# Values estimated by a neural network for real and hypothetical materials

1. Sr2HgI4 (space group R-3m): ML-r2SCAN+rVV10 bulk modulus 12.3 GPa
2. V₃Be₂Si₂ (space group Immm): ML-DFT-r2SCAN bulk modulus 176 GPa
3. C₁₅H₁₆N₂O₅ (space group P2₁): ML-r2SCAN+rVV10 bulk modulus 13.7 GPa
4. Ba₂Mg₉Zr₇Ni₂ (space group Pmmm): ML-DFT-r2SCAN bulk modulus 45.2 GPa
5. Zn₆Ge₁₄IrPd₅Rh₁₀ (space group I4/mmm): ML-DFT-r2SCAN bulk modulus 161 GPa
6. Mg2B2N (space group R-3m): ML-DFT-r2SCAN bulk modulus 131 GPa
7. Ta₄Ge (space group Cmmm): ML-DFT-r2SCAN bulk modulus 201 GPa
8. LaCuInGa₂ (space group C2/m): ML-DFT-r2SCAN bulk modulus 76 GPa
9. KCaNi4P4 (space group P4/mmm): ML-DFT-r2SCAN bulk modulus 65 GPa
10. Se₄H₅AgN₄Au₂ (space group P2₁/m): ML-r2SCAN+rVV10 bulk modulus 23.0 GPa
11. ScIn₃Se₆ (space group R3m): ML-r2SCAN+rVV10 bulk modulus 43.5 GPa
12. LaBiS (space group P4/nmm): ML-DFT-r2SCAN bulk modulus 66 GPa
13. V₇SbH₂O₆ (space group R3̄m): ML-DFT-r2SCAN bulk modulus 111 GPa
14. Pt₃ZrO₈ (space group P2/m): ML-DFT-r2SCAN bulk modulus 197 GPa
15. Sc₁₀Si₃B₁₇ (space group Cmcm): ML-DFT-r2SCAN bulk modulus 173 GPa
16. Sr4La5Mo3Ir3Pt7 (space group R3m): ML-DFT-r2SCAN bulk modulus 96 GPa